Approximate values from a learned model for possibly hypothetical materials:

Ni3PtSr4 (Pm, no. 6) by ML-DFT-r2SCAN -> cohesive energy E_c 3.54 eV atom⁻¹